Rough figures, taken from calculations and perturbed at random

Crystal & Symmetry & System & Theory & Remark & Result \\
\hline
4H-SiC & - & nearest-neighbour configuration of substitutional B on the C site and the F-on-C substitution & approximate HSE06 & - & binding energy (positive if they attract) (Fermi level at mid-gap) 1.27 eV \\
monoclinic ZrO2 & - & N replacing an O atom paired with a Ta atom occupying a Zr site & approximate HSE06 & - & energy lowering upon pairing, N_O(+2) + Ta_Zr(+1) → N_O–Ta_Zr(+3) -0.46 eV \\
β-Si3N4 & - & O_N-O_N pair & approximate HSE06 & some electrons of O_N–O_N(-3) may be the host's own; the host may rearrange around O_N(-1) & binding energy of the pair in charge state -3 1.02 eV \\
silicon & - & one P atom in place of a host Si atom next to interstitial H & approximate HSE06 & - & complex binding energy, P_Si(+1) + H_i(+1) → P_Si–H_i(+2) -0.22 eV \\
θ-Al2O3 & C2/m & Si_Al-Si_Al pair & approximate HSE06 & - & Fermi-level-dependent binding energy at the valence band's top -0.31 eV \\
polar orthorhombic HfO2 & - & Sc_Hf substitutional defect directly beside a single La atom replacing Hf & approximate HSE06 & the host may rearrange around La_Hf–Sc_Hf(+1); the host may rearrange around La_Hf(+1) & pair binding energy at total charge +1 0.68 eV \\
B1 MgO & - & V_O-V_O pair & approximate HSE06 & - & defect-pair binding energy for v_O(+1) + v_O(+2) → v_O–v_O(+3) -0.6 eV \\
zinc-blende InP & - & complex of P replacing an In atom and a V_In vacancy & approximate HSE06 & P_In–v_In(+1) can rearrange into a lower defect; P_In–v_In can rearrange into a lower defect; v_In can rearrange into a lower defect & fixed-charge binding energy for P_In(+2) + v_In(-1) → P_In–v_In(+1) 1.04 eV \\
wurtzite AlN & - & C on N's site next to a vacancy of N & approximate HSE06 & - & defect-pair binding energy for C_N(-1) + v_N(0) → C_N–v_N(-1) 0.35 eV \\
Si2N2O & Cmc21 & H_i defect directly beside a single C atom replacing N & approximate HSE06 & C_N–H_i(-2) is lower with its parts further apart & binding energy at E_F = the conduction band's bottom -0.47 eV \\
zinc-blende GaP & - & vacancy of Ga next to interstitial H & approximate HSE06 & v_Ga can rearrange into a lower defect & energy lowering upon pairing, v_Ga(-3) + H_i(+1) → v_Ga–H_i(-2) 3.06 eV \\
hexagonal La2O3 & - & complex of interstitial O and interstitial O & approximate HSE06 & - & binding energy (positive if they attract) (between neutral defects) -0.46 eV \\
hexagonal GaN & - & Ge-on-Ga substitution adjacent to one Ge atom in place of a host Ga atom & approximate HSE06 & - & binding energy (positive if they attract) (Fermi level at the conduction band's bottom) -0.74 eV \\
β-Ga2O3 & - & Be-on-Ga substitution as a nearest neighbour of Hf on the Ga sublattice & approximate HSE06 & - & binding energy of the neutral pair 3.7 eV \\
wurtzite ZnO & - & lithium substituting for zinc beside fluorine at an oxygen site & approximate HSE06 & a level of Li_Zn(0) may be missing; Li_Zn probably holds its hole too weakly here & binding energy (positive if they attract) (between neutral defects) 3.36 eV \\
bixbyite In2O3 & - & Zr-on-In substitution as a nearest neighbour of W occupying one In site & approximate HSE06 & - & binding energy with pair and constituents neutral -1.12 eV \\
α-quartz SiO2 & - & P_Si-F_i complex & approximate HSE06 & the host may rearrange around P_Si–F_i(-2); F_i can rearrange into a lower defect & equilibrium binding energy at the conduction band's bottom -0.14 eV \\